Estimated by a model fitted to DFT

## monoclinic HfO₂, interstitial copper atom neighboring an interstitial nitrogen atom
ML-DFT-HSE06 results
remark: shallow levels aren't counted
trap level Et − Ev (3+/2+): 1.9 eV

## sinoite (Si₂N₂O), molybdenum replacing silicon neighboring an interstitial beryllium atom
estimated DFT-HSE06 results
remark: shallow levels aren't counted
trap level Et − Ev (1+/0): 3.86 eV

## rhombohedral perovskite LaAlO₃, carbon replacing lanthanum neighboring sodium replacing aluminum
ML-estimated DFT-HSE06 results
remark: shallow levels aren't counted
trap level Et − Ev (1+/1-): 1.11 eV

## HfZrO4 (Pc), Ba on Zr's site next to Na on Hf's site, an ordered alloy
estimated DFT-HSE06 results
remark: shallow levels aren't counted
trap level Et − Ev (1+/0): 0.72 eV

## cubic BAs (F4̄3m), sodium replacing boron neighboring an interstitial iron atom
ML-predicted DFT-HSE06 results
remark: shallow levels aren't counted
trap level Et − Ev (1+/0): 0.2 eV

## beta-Si₃N₄, lithium replacing silicon neighboring titanium replacing silicon
ML-estimated DFT-HSE06 results
remark: shallow levels aren't counted
trap level Et − Ev (0/1-): 0.82 eV

## bixbyite In₂O₃, sulfur replacing oxygen neighboring an interstitial lithium atom
ML-estimated DFT-HSE06 results
remark: shallow levels aren't counted
trap level Et − Ev (5+/3+): 0.53 eV

## 4H-SiC (P6₃mc), palladium replacing silicon neighboring an interstitial iron atom
estimated DFT-HSE06 results
remark: shallow levels aren't counted
trap level Et − Ev (1+/0): 0.86 eV

## alpha-Al2O3 (R-3c), C on Al's site next to Fe on Al's site
ML-estimated DFT-HSE06 results
remark: shallow levels aren't counted
trap level Et − Ev (1-/2-): 5.14 eV

## monoclinic ZrO₂, scandium replacing zirconium neighboring tellurium replacing oxygen
surrogate DFT-HSE06 results
remark: shallow levels aren't counted
trap level Et − Ev (3+/1+): 1.44 eV

## wurtzite ZnO (P63mc), Mn on Zn's site next to P on O's site
estimated DFT-HSE06 results
remark: shallow levels aren't counted
trap level Et − Ev (1+/0): 1.09 eV

## wurtzite AlN, lanthanum replacing aluminum neighboring an interstitial chromium atom
ML-predicted DFT-HSE06 results
remark: shallow levels aren't counted
trap level Et − Ev (2+/1+): 2.03 eV